Neural-network predictions (not calculations).

crystal  functional  remark  electron barrier height [eV]
monolayer SnS2 on Au(111)  ML-r2SCAN+rVV10 with HSE06 band edges  this method failed a lab check  0.2
single-layer WSi2N4 on a copper (100) electrode  ML-r2SCAN+rVV10 with HSE06 band edges  this method failed a lab check  0.7
single-layer platinum disulfide on a niobium nitride (100) electrode  ML-r2SCAN+rVV10 with HSE06 band edges  this method failed a lab check  0.9
single-layer antimony telluride on a nickel (111) electrode  ML-r2SCAN+rVV10 with HSE06 band edges  this method failed a lab check  -0.3
single-layer α-In2Se3 (tetrahedral indium down) on a titanium carbide (100) electrode  ML-r2SCAN+rVV10 with HSE06 band edges  this method failed a lab check  0.6
monolayer MoSi2N4 on ZrSiS  ML-r2SCAN+rVV10 with HSE06 band edges  this method failed a lab check  1.3
monolayer WSe2 on Td-MoTe2  ML-r2SCAN+rVV10 with HSE06 band edges  this method failed a lab check  1.2
single-layer germanium selenide on a palladium ditelluride electrode  ML-r2SCAN+rVV10 with HSE06 band edges  this method failed a lab check  1.3
single-layer phosphorene on a scandium (0001) electrode  ML-r2SCAN+rVV10 with HSE06 band edges  this method failed a lab check  0.8
single-layer palladium disulfide on a Ta2Se electrode  ML-r2SCAN+rVV10 with HSE06 band edges  this method failed a lab check  0.4
single-layer molybdenum diselenide on a lead (100) electrode  ML-r2SCAN+rVV10 with HSE06 band edges  this method failed a lab check  0.5
single-layer hafnium diselenide on a Nb2CS2 electrode  ML-r2SCAN+rVV10 with HSE06 band edges  this method failed a lab check  0.9